Output of a DFT surrogate for possibly hypothetical materials (not first-principles results).

Task: estimate the ML-r²SCAN+rVV10 result for amorphous Ge62S16Se22 (remark: a learned potential made the glass).
Answer: density 4.56 g/cm³